We used a machine-learned model to estimate what the named method would give for every value below; these are not calculations or measurements. Some random noise has been added.

ML-estimated r2SCAN | the Mo3Ge (A15)/Si(111) heterointerface hosting interstitial Zn (remark: an idealized interface) | solute segregation energy (energy with the dopant at its preferred interface site less that with it in the semiconductor) | -2.1 eV
Within the ML-estimated r2SCAN approximation, the segregation energy per dopant atom for the Mo interstitial where TaGe2 meets Si(110) (remark: an idealized interface) takes the value -2.7 eV.
Modelling a single Cr interstitial sitting between the RhGe film and the Si(001) surface (remark: an idealized interface) with ML-estimated r2SCAN, one finds that the interfacial segregation energy (energy at the preferred interface site, taking the semiconductor interior as zero) is -1.43 eV.
Evaluating the neutral-state binding energy for CeO2 with Mn at an interstitial site sitting right next to As occupying one Ce site with ML-estimated HSE06 gives 3.3 eV.
As for an extra Ti atom between lattice sites located at the Si(111)/ScZn12 boundary (remark: an idealized interface), the interface segregation energy with ML-estimated r2SCAN comes out at -0.9 eV.
The ML-estimated HSE06 result for the trapping energy (energy released when the neutral cluster binds one more neutral interstitial) of the Nb_i defect added to a cluster of four Ga substituted next to a vacancy in silicon is 1.7 eV.
The short answer is that the ML-estimated r2SCAN+rVV10 relaxed interfacial work of separation for the interface between Cu(111) and molybdite-type MoO3(100) containing 10.4 atoms of S per square nanometre (remark: this method failed a lab check: a work of adhesion's change between two substrates) is about 0.19 J/m².
The ML-estimated r2SCAN value of the segregation energy per atom (most stable interface position minus a position inside the semiconductor) for the Na_i defect in the interfacial region of NiSb/SiGe(001) (remark: an idealized interface) is -2.38 eV.
